Estimates for ideal, clean interfaces

When a film of P-6m2 WC (11-20) on P6/mmm AlB2 (10-11) is calculated with ML-predicted r2SCAN+rVV10, the work of separation W_sep is 3.61 J/m².
We ran ML-predicted r2SCAN+rVV10 on Zr(0001) on LaOBr(001) (matlockite structure) (remark: this method failed a lab check: a work of adhesion's change between two substrates) and found that its work of separation W_sep is 0.8 J/m².
When F-43m ScAuSn(110) on Pnma La2TiO5(100) is calculated with ML-predicted r2SCAN+rVV10, the work of separation W_sep is 1.77 J/m².
When a film of P-3m1 Ti2O (01-11) on Fm-3m NbC (100) is calculated with ML-predicted r2SCAN+rVV10, the work of separation W_sep is 2.96 J/m².
When a film of Cmcm SrSn (001) on I4/mcm RbN3 (100) is calculated with ML-predicted r2SCAN+rVV10 (remark: this method failed a lab check: work of separation), the work of separation W_sep is 0.62 J/m².
When a film of P42/mnm RuO2 (100) on Pnnm CaBr2 (010) is calculated with ML-predicted r2SCAN+rVV10 (remark: this method failed a lab check: work of separation), the work of separation W_sep is 0.64 J/m².
We ran ML-predicted r2SCAN+rVV10 on a film of P63/mmc WB2 (10-12) on Fm-3m SrS (100) (remark: this method failed a lab check: work of separation) and found that its work of separation W_sep is 0.97 J/m².
We ran ML-predicted r2SCAN+rVV10 on Pm-3m RbAu(110) on F-43m GaAs(110) and found that its work of separation W_sep is 0.67 J/m².
We ran ML-predicted r2SCAN+rVV10 on a film of Cmcm BaZnOS (011) on I4/mmm Pr2O2Te (101) and found that its work of separation W_sep is 1.26 J/m².
When a film of F-43m GaSb (110) on F-43m ZnS (110) is calculated with ML-predicted r2SCAN+rVV10, the work of separation W_sep is 0.37 J/m².
We ran ML-predicted r2SCAN+rVV10 on the interface between Nb (110) and olivine-type BeAl2O4 (100) (remark: this method failed a lab check: a work of adhesion's change between two substrates) and found that its work of separation W_sep is 2.01 J/m².
When the interface between Pd (111) and MnP-type NiGe (111) is calculated with ML-predicted r2SCAN+rVV10 (remark: this method has passed no lab check, and failed one on pairs that react), the work of separation W_sep is 3.8 J/m².
We ran ML-predicted r2SCAN+rVV10 on Ir(001) on CoSi2(111) (fluorite structure) (remark: this method has passed no lab check, and failed one on pairs that react) and found that its work of separation W_sep is 4.92 J/m².
We ran ML-predicted r2SCAN+rVV10 on a film of P63/mmc Co (0001) on P63mc CdS (0001)B (remark: this method failed a lab check: work of separation) and found that its work of separation W_sep is 2.15 J/m².
We ran ML-predicted r2SCAN+rVV10 on Pnma Cr3C2(101) on R-3m SnSb2Te4(0001) (remark: this method failed a lab check: work of separation) and found that its work of separation W_sep is 1.71 J/m².
We ran ML-predicted r2SCAN+rVV10 on a film of P-3m1 PtSe2 (0001) on P21/c Co2Al9 (101) and found that its work of separation W_sep is 1.32 J/m².
When R-3m NaHoS2(0001) on R-3 CrGeTe3(0001) is calculated with ML-predicted r2SCAN+rVV10, the work of separation W_sep is 0.27 J/m².
When a film of P21/c Ca3WO6 (10-1) on P31c Ge3N4 (10-10) is calculated with ML-predicted r2SCAN+rVV10, the work of separation W_sep is 2.29 J/m².
We ran ML-predicted r2SCAN+rVV10 on a film of P63/m Nb3Te4 (10-10) on P-4m2 HgCdTe2 (100) [zincblende (110)] (remark: this method failed a lab check: work of separation) and found that its work of separation W_sep is 0.78 J/m².
We ran ML-predicted r2SCAN+rVV10 on a film of Fm-3m Co2MnSn (111) on Cmcm BaPd (010) and found that its work of separation W_sep is 1.96 J/m².
We ran ML-predicted r2SCAN+rVV10 on a film of P63/mcm Ti5Si3 (10-10) on C2/m AlNbO4 (110) (remark: this method failed a lab check: work of separation) and found that its work of separation W_sep is 2.54 J/m².
When a film of Pm-3m ZrRh3 (110) on R-3m Ba3V2O8 (0001) is calculated with ML-predicted r2SCAN+rVV10 (remark: this method failed a lab check: work of separation), the work of separation W_sep is 1.09 J/m².
When P4/nmm Ta2Se(001) on Pnnm CuSe2(010) is calculated with ML-predicted r2SCAN+rVV10, the work of separation W_sep is 0.39 J/m².
When a film of Pm-3m SrZrO3 (100) on Pnnm FeAs2 (101) is calculated with ML-predicted r2SCAN+rVV10, the work of separation W_sep is 1.3 J/m².